Surrogate-model predictions

ML-estimated HSE06 predicts that Ga on Al's site next to W on Al's site in θ-Al2O3 has a binding energy at E_F = the valence band's top of -0.12 eV. ML-estimated HSE06 predicts that a Mn interstitial beside a C atom occupying a Hf site in polar orthorhombic HfO2 has a complex binding energy for total charge -4 of 2.4 eV. ML-estimated HSE06 gives the As_O-Y_Ga pair in crystalline InGaZnO4, with Ga and Zn ordered in rows an energy gain upon As_O(-1) + Y_Ga(0) → As_O–Y_Ga(-1) of -0.06 eV. estimated HSE06 gives boron replacing a molybdenum atom next to carbon substituting for molybdenum in bulk 2H-MoS2 a complex binding energy with E_F at mid-gap of 0.32 eV.